formula; symmetry; case; method; surface energy [J/m2]
SrTe; Fm-3m; (100) surface; ML-DFT-r2SCAN; 0.33
(011̄1)-oriented NaCuCaSe₂ surface; P3m1, no. 156; -; ML-DFT-r2SCAN; 0.38
(111)-oriented LaAlAuPd surface; F4̄3m, no. 216; -; ML-r²SCAN+rVV10; 0.98
(100)-oriented SrMg₁₁ surface; I4₁/amd, no. 141; -; ML-DFT-r2SCAN; 0.76